Calculated results with some random noise added

When the C-on-O substitution paired with N occupying one O site at nearest-neighbour distance in HfZrO4 (Pc) (an ordered alloy) is calculated with approximate HSE06 (remark: a level of C_O–N_O may be missing), the charge transition level (-1/-3) below the conduction band minimum is 1.93 eV. We ran approximate HSE06 on a complex of the N-on-O substitution and the Sr_La substitutional defect at nearest-neighbour separation in A-type La2O3 (remark: the host may rearrange around N_O–Sr_La(+4); N_O–Sr_La(+4) may not be converged; the host may rearrange around N_O(+5); N_O(+5) may not be converged) and found that its pair binding energy at total charge +4 is 1.23 eV. When the 1NN complex of substitutional Si on the Al site with Mg occupying one Al site in alpha-Al2O3 is calculated with approximate HSE06, the binding energy for E_F pinned at the valence band's top is 0.06 eV. We ran approximate HSE06 on Ga on Zn's site next to a vacancy of In in InGaZnO4 (P2/m) (an ordered alloy) (remark: Ga_Zn–v_In can rearrange into a lower defect) and found that its ε(-1/-2) referenced to the valence band edge is 1.32 eV. We ran approximate HSE06 on the S_O-F_i complex in monoclinic HfO2 (remark: S_O–F_i(+3) can rearrange into a lower defect; S_O–F_i can rearrange into a lower defect; the host may rearrange around S_O–F_i(+3)) and found that its transition level above valence band (+3/+2) is 1.63 eV. When C at an interstitial site as a nearest neighbour of one F atom in an interstitial position in 4H-SiC is calculated with approximate HSE06 (remark: the host may rearrange around C_i–F_i(+3)), the charge-conserving binding energy for C_i(+2) + F_i(+1) → C_i–F_i(+3) is 1.8 eV. When the Mo vacancy in the first coordination shell of one Re atom in place of a host Mo atom in molybdenite (MoS2) (P63/mmc) is calculated with approximate HSE06 (remark: the donor level of Re_Mo is probably too deep; v_Mo(-3) may not be converged), the equilibrium binding energy at the conduction band's bottom is 1.34 eV. When Ta on Zr's site next to interstitial H in monoclinic ZrO2 is calculated with approximate HSE06, the energy of the +2/0 transition above the valence band top is 3.5 eV. When Ru in interstitial configuration, q = +2 in TiO2 (anatase) is calculated with approximate r2SCAN, the diffusion barrier (in all three dimensions) is 1.18 eV. We ran approximate HSE06 on Cl on the O site beside Al at a Ga site in β-Ga2O3 and found that its pair binding energy for a Fermi level at the host's own trapped hole's level is 0.48 eV. When S on P's site next to interstitial H in ZB InP is calculated with approximate HSE06, the binding energy of the pair in charge state +2 is -0.1 eV. We ran approximate HSE06 on a missing O atom beside As at a Si site in alpha-quartz SiO2 (P3221) and found that its pair binding energy at total charge 0 is 1.81 eV. When P on the Si site next to Sb substituting for Si in diamond cubic Si (Fd-3m) is calculated with approximate HSE06, the (+2/+1) level measured from the valence band maximum is 0.43 eV. When a nearest-neighbor pair of a Sn_Ga substitution and substitutional arsenic on the nitrogen sublattice in alpha-GaN is calculated with approximate HSE06, the binding energy when E_F lies at the valence band's top is -0.23 eV. We ran approximate HSE06 on N at a P site next to Si at a Ga site in zinc-blende GaP and found that its binding energy of the complex formed via N_P(0) + Si_Ga(+1) + e⁻ → N_P–Si_Ga(0) is 0.46 eV. We ran approximate HSE06 on a vacant Ge site adjacent to interstitial O in germanium and found that its transition level for 0/-1 relative to the VBM is 0.31 eV. When a vacancy on the Ti site paired with interstitial H in tetragonal SrTiO3 is calculated with approximate HSE06 (remark: sensitive to the host's soft mode; the perfect host can distort, which the reference lacks; the host may rearrange around v_Ti–H_i(+1); the host may rearrange around v_Ti(0); v_Ti can rearrange into a lower defect), the binding energy associated with v_Ti(0) + H_i(+1) → v_Ti–H_i(+1) is 1.18 eV. We ran approximate r2SCAN on the P interstitial, q = +5 in rhombohedral LiTaO3 (remark: In r2SCAN a form with the displaced host atom further from the guest, or the host further rearranged, lies up to 1.1 eV below the lowest compact form; The lowest form's or the saddle's largest moves, in the smaller cell and then in HSE06, add up to over 0.8 Å, so HSE06's value is less sure) and found that its kinetic barrier to long-range diffusion (in all three dimensions) is 2.2 eV. We ran approximate HSE06 on a V_Zn vacancy in wurtzite ZnO and found that its location of ε(-1/-2) above the valence band edge is 1.19 eV. When a complex of a Ge atom occupying an Al site and substitutional Ti on the Al sublattice in wurtzite AlN (P63mc) is calculated with approximate HSE06, the position of the -1/-2 level above the VBM is 5.58 eV. We ran approximate HSE06 on As atom at an interstitial site with charge -1 in BN (hexagonal) and found that its migration barrier (within the (0 0 1) plane) is 0.3 eV. We ran approximate HSE06 on Sc substituting for Mg in rock-salt MgO and found that its thermodynamic +1/0 level above the valence band is 6.64 eV. When the 1NN complex of Ge occupying one C site with a single Be atom replacing C in cubic diamond (C) is calculated with approximate HSE06, the binding energy of the complex formed via Be_C(0) + Ge_C(0) → Be_C–Ge_C(0) is 3.34 eV. We ran approximate r2SCAN on Cu atom at an interstitial site [+1] in CdTe (F-43m) (zinc-blende) and found that its kinetic barrier to long-range diffusion (in all three dimensions) is 0.49 eV.